# Output of a DFT surrogate for real and hypothetical materials

CdAg10HgBi2Se10(010) (space group P-1), from the bulk band edges by ML-r2SCAN → ionization potential 5.5 eV
barium orthogermanate(111) (space group Fddd), from the bulk band edges by ML-r2SCAN → ionization potential 3.9 eV